Surrogate-model predictions

- theta-Al2O3, B on Al's site next to Si on Al's site: surrogate HSE06 energy lowering upon pairing, B_Al(+1) + Si_Al(+1) → B_Al–Si_Al(+2) -0.41 eV
- BN (P63/mmc), Y migration by the interstitial mechanism, hexagonal, charge +3: ML-predicted HSE06 migration barrier 0.84 eV